Estimated by a model fitted to DFT

LaSn3(100) (Pm-3m) on Ti(0001) (P63/mmc) | estimated r²SCAN+rVV10 | ideal work of separation: 2.98 J/m²
NdMg2(111) (Fd-3m) on ZrW2(110) (Fd-3m) | estimated r²SCAN+rVV10 | ideal work of separation: 3.22 J/m²
PtGe(001) (Pnma) on Al2O3(100) (C2/m) | estimated r²SCAN+rVV10 (remark: this method failed a lab check: work of separation) | ideal work of separation: 0.4 J/m²
Pt5Se4(001) (P21/c) on LaRu2(110) (Fd-3m) | estimated r²SCAN+rVV10 | ideal work of separation: 2.76 J/m²
TiRu(110) (Pm-3m) on CdSe(111)A (F-43m) | estimated r²SCAN+rVV10 (remark: this method failed a lab check: work of separation) | ideal work of separation: 1.85 J/m²
PbO(100) (Pbcm) on Te2O5(001) (P21) | estimated r²SCAN+rVV10 | ideal work of separation: 0.32 J/m²
CaAgAs(10-10) (P-62m) on Ag2GeS3(100) (Cmc21) | estimated r²SCAN+rVV10 | ideal work of separation: 1.04 J/m²
R-3m PtCoO2(01-12) on Cmcm InI(001) | estimated r²SCAN+rVV10 (remark: this method failed a lab check: work of separation) | ideal work of separation: 0.93 J/m²